Machine-learning estimates, not calculations

Task: estimate the estimated r²SCAN+rVV10 result for a FePt(100)/LaH$_2$(110) stack.
Answer: work of separation 2.46 J/m²

Task: estimate the estimated r²SCAN+rVV10 result for P-4m2 InGaP2(112) [zincblende (110)] on I-42d CuInS2(110).
Answer: work of separation 1.55 J/m²

Q: What does estimated r²SCAN+rVV10 give for a ZrSi$_2$(001)/BaSnO$_3$(100) stack (remark: this method failed a lab check: work of separation)?
A: The work of separation is 1.89 J/m².

Task: estimate the estimated r²SCAN+rVV10 result for a BiF$_3$(010)/Sb$_2$Te$_3$(0001) stack.
Answer: work of separation 0.24 J/m²

Task: estimate the estimated r²SCAN+rVV10 result for a CoSn$_2$(100)/CuBSe$_2$(101) stack (remark: this method failed a lab check: work of separation).
Answer: work of separation 1.2 J/m²

Q: What does estimated r²SCAN+rVV10 give for Pm-3m BaSnO3(110) on I4/mcm SrS2(001)?
A: The work of separation is 1.45 J/m².

Task: estimate the estimated r²SCAN+rVV10 result for a Ta$_2$Si(211)/Ta$_2$AlC(0001) stack.
Answer: work of separation 5.24 J/m²

Q: What does estimated r²SCAN+rVV10 give for a Ti$_2$GaC(0001)/ThTe(111) stack?
A: The work of separation is 2.68 J/m².

Q: What does estimated r²SCAN+rVV10 give for Pm-3m BaMoO3(100) on R-3m AgInO2(01-12) (remark: this method failed a lab check: work of separation)?
A: The work of separation is 1.44 J/m².

Q: What does estimated r²SCAN+rVV10 give for a HgPo(110)/TaIr$_3$(110) stack?
A: The work of separation is 2.96 J/m².

Task: estimate the estimated r²SCAN+rVV10 result for P63/mmc Ta2GaC(0001) on Fm-3m TaN(100).
Answer: work of separation 3.96 J/m²

Task: estimate the estimated r²SCAN+rVV10 result for P21/c As2Se3(010) on Fm-3m SrO(100).
Answer: work of separation 0.4 J/m²

Task: estimate the estimated r²SCAN+rVV10 result for an As$_2$Te$_3$(100)/KBrO$_3$(11$\bar{2}$0) stack.
Answer: work of separation 0.18 J/m²

Q: What does estimated r²SCAN+rVV10 give for a VB(010)/HfS$_3$(001) stack (remark: this method failed a lab check: work of separation)?
A: The work of separation is 2.53 J/m².

Q: What does estimated r²SCAN+rVV10 give for a Mg(0001)/CrO$_2$(101) stack?
A: The work of separation is 2.72 J/m².

Task: estimate the estimated r²SCAN+rVV10 result for a LiPb(11$\bar{2}$0)/HfPdSn(110) stack (remark: this method failed a lab check: work of separation).
Answer: work of separation 1.81 J/m²

Q: What does estimated r²SCAN+rVV10 give for a NdZn(111)/Ag(111) stack?
A: The work of separation is 2.24 J/m².

Q: What does estimated r²SCAN+rVV10 give for a CaCO$_3$(0001)/Na$_3$As(0001) stack?
A: The work of separation is 0.76 J/m².

Q: What does estimated r²SCAN+rVV10 give for a Tb$_2$O$_2$Te(103)/BaF$_2$(111) stack?
A: The work of separation is 0.73 J/m².

Q: What does estimated r²SCAN+rVV10 give for a Pt$_3$Si(11$\bar{1}$)/BaAgSb(0001) stack (remark: this method failed a lab check: work of separation)?
A: The work of separation is 1.08 J/m².

Q: What does estimated r²SCAN+rVV10 give for a V(111)/NiBr$_2$(0001) stack (remark: this method failed a lab check: work of separation)?
A: The work of separation is 0.73 J/m².

Task: estimate the estimated r²SCAN+rVV10 result for a SrTl(110)/ScAl$_3$(110) stack.
Answer: work of separation 1.8 J/m²

Q: What does estimated r²SCAN+rVV10 give for Cmce CoGe2(110) on Fdd2 Ba3P4(010) (remark: this method failed a lab check: work of separation)?
A: The work of separation is 1.56 J/m².

Task: estimate the estimated r²SCAN+rVV10 result for a ScB$_{12}$(111)/ZrB$_{12}$(111) stack.
Answer: work of separation 6.41 J/m²